Q: What does ML-r2SCAN meta-GGA give for PbUAlO6·H2O (P2_1/c)?
A: The modulus of rigidity (G) is 40.6 GPa.

Q: What does ML-r2SCAN+U+rVV10 and HSE06 give for C4H6NiO6 (P2_1/c)?
A: The high-frequency dielectric constant ε_∞ is 2.58.

Q: What does ML-HSE06+SOC give for the junction between Mg0.5Cd0.5Te and Mg0.875Hg0.125Te on a (001) InP substrate (remark: this method failed a lab check)?
A: The E_c(Hg0.125Mg0.875Te) - E_c(Cd0.5Mg0.5Te) is 0.10 eV.

Task: estimate the ML-HSE06 hybrid DFT result for NiMoF6 (R-3).
Answer: predicted E_gap 2.23 eV

Task: estimate the ML-r2SCAN and r2SCAN+rVV10 result for BeZnCd8Te10 (P-3).
Answer: high-frequency dielectric constant ε_∞ 7.57

Task: estimate the ML-DD-RSH-CAM result for a lithium dopant on a neptunium site (LiNp) in Rb2BiNpO6 (Fm-3m) (remark: further charges may be stable).
Answer: (0/-) charge transition level above the VBM 1.43 eV

Q: What does ML-r2SCAN+rVV10 give for the NbC(100)/single-layer MoSi2N4 contact?
A: The rigid work of separation is 0.46 J m⁻².

Q: What does ML-HSE06+SOC give for the junction between Ga0.25Al0.75As and Zn0.6875Hg0.3125Se on a (001) GaAs substrate (remark: this method failed a lab check)?
A: The E_c(Hg0.3125Zn0.6875Se) - E_c(Al0.75Ga0.25As) is -0.89 eV.